Approximate values: calculated results with some random noise added.

[approximate HSE06 + spin-orbit coupling] The band offset VBM(first layer) − VBM(second layer) for the InxAl1−xP (x = 0.625)/InxGa1−xP (x = 0.625) heterojunction grown on GaAs(110) is about -0.20 eV.
For the band offset VBM(first layer) − VBM(second layer) for the In0.1875Ga0.8125As0.4375P0.5625/AlxGa1−xAs (x = 0.1875) heterojunction grown on GaAs(110), the approximate HSE06 + spin-orbit coupling value is about -0.2 eV.
The approximate HSE06 + spin-orbit coupling functional places the band offset VBM(first layer) − VBM(second layer) for the AlxGa1−xN (x = 0.1875)/AlxGa1−xN (x = 0.3125) heterojunction grown on Al0.1875Ga0.8125N(0001) (remark: this method failed a lab check: barrier for holes) at about -0.2 eV.
The approximate dielectric-dependent hybrid + spin-orbit coupling number for the band offset VBM(first layer) − VBM(second layer) of KTaO3/La0.5Y0.5Al0.25Sc0.75O3 on PrScO3(001) is about -0.17 eV.
This section concerns the ZnTe/InAs1−xPx (x = 0.3125) heterojunction grown on GaSb(110), whose band offset VBM(first layer) − VBM(second layer) in approximate HSE06 + spin-orbit coupling is 0.0 eV.
Modelling the Si1−xGex (x = 0.75)/Si1−xGex (x = 0.25) heterojunction grown on Si0.25Ge0.75(110) with approximate HSE06 + spin-orbit coupling, one finds that the band offset VBM(first layer) − VBM(second layer) is 0.33 eV.
The approximate HSE06 + spin-orbit coupling value of the band offset VBM(first layer) − VBM(second layer) for the GaAs1−xPx (x = 0.6875)/InxGa1−xP (x = 0.0625) heterojunction grown on GaP(001) is 0.02 eV.
Approximate HSE06 + spin-orbit coupling puts the band offset VBM(first layer) − VBM(second layer) for the InP/InxAl1−xP (x = 0.6875) heterojunction grown on InP(001) at about 0.13 eV.
When the β-Ga2O3/β-(AlxIn1−x)2O3 (x = 0.75) heterojunction grown on β-Al0.75In0.25GaO3(010) (remark: this method failed a lab check: barrier for holes) is treated with approximate dielectric-dependent hybrid + spin-orbit coupling, the band offset VBM(first layer) − VBM(second layer) is about 0.3 eV.
In approximate HSE06 + spin-orbit coupling, the band offset VBM(first layer) − VBM(second layer) associated with the GaAs/Al0.625Ga0.375As0.875P0.125 heterojunction grown on GaAs(001) is 0.44 eV.
Approximate HSE06 + spin-orbit coupling puts the band offset VBM(first layer) − VBM(second layer) for the GaAs/In0.375Al0.625As0.125P0.875 heterojunction grown on GaAs(001) at 0.6 eV.
